# Values estimated by a neural network for real and hypothetical materials (not simulated directly)

Compound & Symmetry & Theory & n(0) \\
\hline
Cs$_{2}$SiOSe$_{2}$ & C2/m, monoclinic & ML-r2SCAN+rVV10 shifted to the HSE06 gap & 1.88 \\
ScUS$_{4}$ & C2/m, monoclinic & ML-r2SCAN+rVV10 shifted to the HSE06 gap & 2.57 \\
As$_{4}$Te$_{3}$S$_{3}$ & Cm, monoclinic & ML-r2SCAN+rVV10 shifted to the HSE06 gap & 4.81 \\
C$_{8}$H$_{9}$I$_{3}$O$_{2}$Nb & P$\bar{1}$, triclinic & ML-r2SCAN+rVV10 shifted to the HSE06 gap & 2.01 \\
CdZnHfS4 & Imma & ML-r2SCAN shifted to the HSE06 gap & 2.58 \\
C$_{16}$H$_{22}$SY & P$\bar{1}$, triclinic & ML-r2SCAN+rVV10 shifted to the HSE06 gap & 1.77 \\
VCoWO$_{6}$ & Pmmn, orthorhombic & ML-r2SCAN+U+rVV10 shifted to the HSE06 gap & 2.42 \\
B$_{2}$MgHfO$_{6}$ & R$\bar{3}$, rhombohedral & ML-r2SCAN shifted to the HSE06 gap & 1.79 \\
Sr2PaCu2S5 & C2/m & ML-r2SCAN shifted to the HSE06 gap & 2.52 \\
K$_{5}$AuO$_{2}$Br$_{2}$ & Pbam, orthorhombic & ML-r2SCAN+rVV10 shifted to the HSE06 gap & 1.74 \\
CdNiBr$_{4}$ & R$\bar{3}$m, rhombohedral & ML-r2SCAN+U+rVV10 shifted to the HSE06 gap & 2.03 \\
FePdF$_{5}$ & C2/c, monoclinic & ML-r2SCAN shifted to the HSE06 gap & 1.75 \\
MgSn$_{4}$Ge$_{2}$Te$_{8}$Pb & Pm, monoclinic & ML-r2SCAN+rVV10 shifted to the HSE06 gap & 5.12 \\
NaZnSc2(PO4)3 & P-1 & ML-r2SCAN shifted to the HSE06 gap & 1.67 \\
Li$_{2}$BeCl$_{4}$ & Pnma, orthorhombic & ML-r2SCAN shifted to the HSE06 gap & 1.69 \\
C6H12N2O2W & P-1 & ML-r2SCAN+rVV10 shifted to the HSE06 gap & 1.81 \\
LaScO3 & P2/c & ML-r2SCAN shifted to the HSE06 gap+SOC & 2.00 \\
SrNbIrO$_{5}$ & P4/mnc, tetragonal & ML-r2SCAN shifted to the HSE06 gap & 2.51 \\
Sb$_{11}$Zr$_{5}$O$_{28}$ & C2/m, monoclinic & ML-r2SCAN shifted to the HSE06 gap & 2.32 \\
TiRhSb & F$\bar{4}$3m, cubic & ML-r2SCAN shifted to the HSE06 gap & 3.92 \\
AsO$_{2}$(ClO$_{3}$) & Cc, monoclinic & ML-r2SCAN+rVV10 shifted to the HSE06 gap & 1.75 \\
K$_{3}$AgTe$_{10}$ & P31m, trigonal & ML-r2SCAN+rVV10 shifted to the HSE06 gap & 3.90 \\
Fe$_{5}$AgTe$_{8}$Pb$_{2}$Se$_{4}$ & C2, monoclinic & ML-r2SCAN+rVV10 shifted to the HSE06 gap & 3.80 \\
KCoO$_{2}$ & P2$_{1}$3, cubic & ML-r2SCAN shifted to the HSE06 gap & 1.97 \\